Compound  Space group  Theory  Result
C3 N6 Nd2  C2/m  ML-r2SCANh  electronic part of the relative permittivity (ε$_{el}$) 4.07
As4 Cd1 Si2 Zn1  I$\bar{4}$  ML-HSE06  electronic part of the relative permittivity (ε$_{el}$) 10.5
As2 K4 Zn1  R$\bar{3}$m  ML-HSE06  electronic part of the relative permittivity (ε$_{el}$) 4.39
Ag3 H1 O8 Se2  P2$_{1}$/c  ML-r2SCAN  r2SCAN-calculated ε$_{inf}$ 3.60